Formula	Symmetry	Method	Elastic shear modulus [GPa]
trigonal Au1 Cu2 P2 Y1	P-3m1	ML-r2SCAN meta-GGA	33.8